GeO (P212121), interstitial S
functional: an ML model of the study of a defect (r2SCAN, against HSE06's band edges)
remark: further charges may be stable
ΔH_f of the defect at E_F = E_VBM + E_g/2 in its most favorable growth limit: 1.93 eV